Machine-learning estimates, not calculations

β-Si3N4, Cr interstitial next to interstitial Li by surrogate HSE06 => binding energy for Cr_i(0) + Li_i(+1) → Cr_i–Li_i(+1) 0.66 eV
fluorite CaF2, fluorine vacancy next to interstitial cobalt by ML-estimated HSE06 (remark: shallow levels aren't counted) => transition level above valence band (+3/+2) 3.22 eV
litharge-type SnO, first-neighbour pair formed by C at a site normally held by O and Te substituting for O by ML-estimated HSE06 => charge-neutral pair binding energy 0.61 eV
polar orthorhombic HfO2, single Si atom replacing Hf paired with substitutional W on the Hf site at nearest-neighbour distance by ML-HSE06 => binding energy with pair and constituents neutral 0.14 eV
tetragonal SrTiO3 (I4/mcm), Sc substituting for Ti as a nearest neighbour of Fe at an interstitial site by ML-predicted HSE06 (remark: shallow levels aren't counted) => position of the 0/-1 level above the VBM 3.31 eV
corundum (Al2O3), nearest-neighbour pair of As at a site normally held by Al and the Ag_Al substitutional defect by ML-predicted HSE06 (remark: shallow levels aren't counted) => position of the +2/+1 level above the VBM 0.53 eV
monoclinic ZrO2, Sb atom at an interstitial site with charge +3 by ML-HSE06 => diffusion barrier 2.37 eV
3C-SiC, Ge atom occupying a Si site next to substitutional O on the C sublattice by surrogate HSE06 => association energy for Ge_Si(0) + O_C(0) → Ge_Si–O_C(0) 0.31 eV